Learned estimates of DFT results for known or invented materials (not first-principles results).

With ML-r²SCAN, we obtain for the (210) surface of Hf5Te4 (I4/m) a surface formation energy of 0.64 J/m2.

With an ML model of a dielectric-dependent hybrid + SOC, we obtain for K0.5Ag0.5NbO3/NaSbO3 on LaAlO3(001) (remark: this method failed a lab check) a conduction-band offset (NaSbO$_3$ minus K$_{0.5}$Ag$_{0.5}$NbO$_3$) of -0.02 eV.

With ML-r²SCAN, we obtain for a dilute Y solute in Pd (Fm-3m) a solution energy E$_{sol}$ (elemental solute reference) of -3.40 eV.

Calculations on Au(111)/Sr$_2$TiO$_4$(001) with ML-r²SCAN+rVV10 (remark: this method failed a lab check) yield an ideal work of separation of 0.82 J/m2.

With ML-r²SCAN, we obtain for the (10$\bar{1}$0) surface plane of C4 Mg6 O7 Si4 (P$\bar{3}$m1, #164) (from the bulk band edges) an IP of 4.11 eV.

With ML-r²SCAN+rVV10, we obtain for Ag6Sn7Si3P12 (C2) a r2SCAN-BTE orientationally averaged lattice thermal conductivity at 300 K in the isotopically pure limit of 0.58 W/mK.

With ML-r²SCAN+rVV10, we obtain for P63/mmc Ti2GaN(10-10) on Pa-3 PtAs2(110), fit 2 (remark: this method failed a lab check) an ideal work of separation of 1.63 J/m2.

With ML-r²SCAN, we obtain for Ba5 Sr1 Yb6 (Immm, #71) a shear elastic modulus of 8.0 GPa.

With ML-r²SCAN+rVV10, we obtain for (H$_3$O)Pt$_2$O$_2$Cs$_3$·5H$_2$O (P$\bar{1}$, #2) an effective mass (holes) of 12.6 m_0.

With ML-r²SCAN with HSE06 band edges, we obtain for an Ag-on-F antisite defect in Ag23 F8 S8 Tl1 (P1, #1) (remark: further charges may be stable) an ε(-/0) − E$_v$ of 1.05 eV.

With ML-r²SCAN, we obtain for Ni7ZnP2 (I4/mmm) a shear elastic modulus of 78 GPa.

Calculations on P2 Se7 W1 (P$\bar{1}$, #2) with ML-r²SCAN+rVV10 yield an effective mass (holes) of 2.52 m_0.

With ML-r²SCAN, we obtain for Fe$_{41}$Co$_{38}$Hf$_{13}$Si$_8$ metallic glass (remark: a learned potential made the glass; the modulus is about 15% above a fully relaxed glass's) a Young's modulus of 148 GPa.

With ML-r²SCAN+rVV10, we obtain for As4 N4 Sr3 Th3 Zn3 (P$\bar{1}$, #2) a bulk modulus B$_0$ of 74 GPa.

With ML-HSE, we obtain for Ge1 Li2 Te4 Zn1 (I$\bar{4}$2m, #121) an estimated electronic band gap of 1.02 eV.

Calculations on Ni$_{46}$Ge$_{23}$Y$_{26}$Ta$_5$ metallic glass with ML-r²SCAN (remark: a learned potential made the glass) yield a ΔE$_{form}$ of -0.46 eV atom⁻¹.